These calculated values have been blurred a little, so none is exact.

With the approximate r2SCAN functional, the segregation energy from bulk Si0.5Ge0.5 for Pb_Ge or Pb_Si at the Si0.5Ge0.5/Si(111) interface (at a coverage of 0.65 × 10¹⁴ atoms cm⁻²) (remark: the alloy is an ordered stand-in) works out to -0.06 eV.
The approximate r2SCAN+rVV10 value of the interface separation energy for AlInAs2(112) [zincblende (110)] covered by LaLuO3(100) is 1.55 J/m^2.
Going by approximate HSE06, the segregation energy from bulk GaAs for a substitutional Mn impurity (Ga or In site) at the In0.25Ga0.75As/GaAs(001) interface (at a coverage of 1.56 × 10¹⁴ atoms cm⁻²) should be -0.17 eV.
Going by approximate HSE06, the (1+/0) level relative to the valence band maximum for the complex formed by calcium at the lanthanum position and hafnium at the aluminum position in rhombohedral AlLaO3 should be 0.14 eV.
In the approximate HSE06 + SOC description of the In0.25Al0.5Ga0.25N/In0.125Al0.75Ga0.125N heterojunction on GaN(0001) (remark: this method failed a lab check: barrier for holes), the valence band discontinuity ΔEv (positive if higher in In0.25Al0.5Ga0.25N) is 0.38 eV.
System: the complex formed by nitrogen at the oxygen position and an oxygen monovacancy in rhombohedral AlLaO3 (R-3c); functional: approximate r2SCAN; lowest energy found relative to the nearest-neighbour configuration for defects 3.57 Å apart in charge state +1: 0.38 eV.
In this work, the (0/1−) level relative to the valence band maximum for the complex formed by a platinum substitutional and the oxygen interstitial in diamond cubic Si at the approximate r2SCAN level is 0.28 eV.
